crystal; space group; system; functional; remark; result
β-Al0.75In0.5Ga0.75O3/β-Al0.75In0.25GaO3 on β-Al0.5In0.25Ga1.25O3(001); -; -; an ML model of a dielectric-dependent hybrid with spin–orbit coupling; this method failed a lab check; valence-band edge of β-Al0.75In0.5Ga0.75O3 above that of β-Al0.75In0.25GaO3 0.12 eV
Ga0.875Al0.125Sb/GaSb heterojunction, (001) orientation, at the in-plane lattice constant of InP; -; -; ML-HSE06 with spin–orbit coupling; this method failed a lab check; conduction-band edge of GaSb above that of Al0.125Ga0.875Sb -0.01 eV
glassy Ta19Si7.8Zr3.3O69.8; -; -; ML-DFT-r2SCAN; a learned potential made the glass; dielectric constant κ (static) 13.2
K2PtCl6(111) (Fm-3m)/SnO2(100) (P42/mnm) junction; -; -; ML-r²SCAN+rVV10 with HSE06 band edges; -; valence-band edge of K2PtCl6 above that of SnO2 1.11 eV
film of KDyS2(10-14) (R-3m) on NbN(100) (Fm-3m); -; -; ML-r²SCAN+rVV10; this method failed a lab check; work of separation 0.90 J/m^2
glassy Ta13.8Bi8.7P7.1Mg2.6O67.8; -; -; ML-r²SCAN with HSE06's shift; "a learned potential made the glass; this method failed a lab check"; estimated E_Tauc 4.44 eV
AgNbO3/BaZrO3 heterojunction, (001) orientation, at the in-plane lattice constant of LaIn0.5Lu0.5O3; -; -; an ML model of a dielectric-dependent hybrid with spin–orbit coupling; this method failed a lab check; conduction-band edge of BaZrO3 above that of AgNbO3 2.14 eV
Ga0.8125Al0.1875As/In0.1875Al0.3125Ga0.5As heterojunction, (001) orientation, at the in-plane lattice constant of GaP; -; -; ML-HSE06 with spin–orbit coupling; this method failed a lab check; conduction-band edge of In0.1875Al0.3125Ga0.5As above that of Al0.1875Ga0.8125As -0.15 eV
trigonal MgCaPtS4; #165; -; ML-DFT-r2SCAN; -; compression modulus 70 GPa
GaSb0.625As0.375/Ga0.0625In0.9375P heterojunction, (001) orientation, at the in-plane lattice constant of In0.125Al0.875As; -; -; ML-HSE06 with spin–orbit coupling; this method failed a lab check; valence-band edge of GaAs0.375Sb0.625 above that of In0.9375Ga0.0625P 1.06 eV
orthorhombic MgAs2S4; #55; (120) face; ML-r²SCAN+rVV10; -; surface formation energy 0.29 J/m^2
monoclinic Ba21CaMg7O29; #10; -; ML-DFT-r2SCAN; -; electronic dielectric constant 3.70
Tl9Co2Si2Ni8; P-1; -; ML-DFT-r2SCAN; -; ρ(300 K) 58 μΩ cm
Sb(0001)–Sn-terminated orthorhombic perovskite-type SrSnO3(010) interface; -; -; ML-r²SCAN+rVV10 with HSE06 band edges; -; n-SBH 1.05 eV
Cu(100)/1L SnO junction; -; -; ML-r²SCAN+rVV10 with HSE06 band edges; this method failed a lab check; n-SBH 1.59 eV
TiN(001) on BaSO4(001) (baryte structure); -; -; ML-r²SCAN+rVV10; this method failed a lab check; work of separation 0.53 J/m^2